Source of all values: a machine-learned model estimating the named method's output, not calculations or measurements. Some random noise has been added.

For the work of separation for Pt(001) in contact with O-ended delafossite-type PdCoO2(0001) across an interface containing 1.2e15 atoms/cm² of B (remark: not checked against measurements), the ML-predicted r2SCAN value is 3.0 J/m2.
The ML-predicted HSE06 prediction for the neutral binding energy (referenced to the two isolated neutral defects, positive if pairing is favoured) of Ge with a single Al interstitial sitting right next to Cr substituting for Ge is about 2.2 eV.
ML-predicted HSE06 | the 1NN complex of one H atom in an interstitial position with Se on a host lattice site in silicon | neutral binding energy (referenced to the two isolated neutral defects, positive if pairing is favoured) | 0.9 eV
ML-predicted HSE06 | an interstitial S atom immediately neighbouring a single Cu atom replacing Ge in SiGe, ordered as zinc blende (the real alloy is random) | association energy (energy released on pairing, with all species neutral) | 1.43 eV
Note on the first-neighbour pair formed by substitutional Pt on the Si site and a single As atom replacing Ge in SiGe, ordered as zinc blende (the real alloy is random): pair binding energy (energy of the isolated neutral defects minus that of the neutral pair) with ML-predicted HSE06 is 1.50 eV.
Within the ML-predicted r2SCAN approximation, the dopant segregation energy (positive if the dopant prefers the semiconductor interior to every interface site) for an interface between LaCu2 (relaxed from COD 1524225) and Si(001) containing the Be-on-Si substitution (remark: an idealized interface) takes the value -2.27 eV.
Here the neutral binding energy (referenced to the two isolated neutral defects, positive if pairing is favoured) for In2O3 with one H atom in place of a host O atom sitting right next to an extra Mo atom between lattice sites is given by ML-predicted HSE06 as 0.89 eV.
Turning to a substitutional Bi atom at the interface of Si(001) with an overlayer of YIn3 (relaxed from COD 1539399) (remark: an idealized interface), the ML-predicted r2SCAN best-site segregation energy amounts to -1.6 eV.
